ML-r2SCAN meta-GGA gives Al3K4Ge3O12Cl (P-43n) a total (electronic + ionic) dielectric constant of 5.4. ML-r2SCAN meta-GGA gives Mg4P6N12S (I4mm) a total (electronic + ionic) dielectric constant of 7. ML-r²SCAN+U and HSE06 predicts that Cu2Nb3Mn3Ca6SiO22 (P-1) has a total (electronic + ionic) dielectric constant of 25. ML-r²SCAN+U and HSE06 predicts that CoSnF7 (C2) has a total (electronic + ionic) dielectric constant of 8. ML-r2SCAN meta-GGA gives Cu2CdGeSe4 (Pmn21) a total (electronic + ionic) dielectric constant of 13. ML-r2SCAN meta-GGA gives O2PbF5 (P-1) a total (electronic + ionic) dielectric constant of 9. ML-r²SCAN and PBEsol+U gives FeCuCa2O3S (P-1) a total (electronic + ionic) dielectric constant of 19. ML-r2SCAN meta-GGA predicts that YRbCs2F6 (Fm-3m) has a total (electronic + ionic) dielectric constant of 9. ML-r²SCAN+U and HSE06 predicts that Fe3In2LiRb2F18 (P2/m) has a total (electronic + ionic) dielectric constant of 8. ML-r²SCAN, with HSE06's ε∞ predicts that Mo3InMn2Se8 (R-3m) has a total (electronic + ionic) dielectric constant of 12. ML-r2SCAN meta-GGA gives AlInScMnO6 (P3m1) a total (electronic + ionic) dielectric constant of 16. ML-r2SCAN meta-GGA predicts that RaSr3Mg4Ti8O24 (R3) has a total (electronic + ionic) dielectric constant of 42.